Surrogate-model predictions

Ta interstitial in charge state +1 in AlN (wurtzite) was studied in ML-estimated r2SCAN, where its migration barrier equals 1.86 eV.